{"formula": "RhIr6Pt", "sg": "P4/mmm", "xc": "ML-DFT (r2SCAN)", "plasma energy [eV]": 8.10}
{"formula": "Pd (001) bonded to rock salt-type KCl (110)", "xc": "ML-r²SCAN+rVV10 with HSE06 band edges", "n-type Schottky barrier height [eV]": 2.85}
{"formula": "Ag2TiGeO5", "sg": "Pbcn", "xc": "ML-DFT (r2SCAN)", "estimated bandgap energy [eV]": 1.69}
{"formula": "a-Ge11P10S79 (at.%)", "xc": "ML-r²SCAN+rVV10", "remark": "a learned potential made the glass", "energy of formation ΔE_f [eV/atom]": -0.10}
{"formula": "Ga4SnSb2Se", "sg": "I-42m", "case": "at T = 300 K", "xc": "ML-r²SCAN+rVV10", "lattice thermal conductivity κ_pure of isotopically pure material [W/mK]": 10.4}
{"formula": "Zr2MoCN", "sg": "P4/nmm", "case": "N_i migration, path: the easiest", "xc": "ML-r²SCAN on a learned potential's paths", "migration barrier [eV]": 1.74}
{"formula": "Na3TlBr6", "sg": "P21/c", "case": "Sr on Na's site", "xc": "ML-hybrid DFT (HSE06)", "remark": "further charges may be stable", "(-/0) CTL above the VBM [eV]": 2.47}
{"formula": "Mg3Np3Te5S4", "sg": "Pmmn", "xc": "ML-DFT (r2SCAN)", "m_h [m0]": 0.95}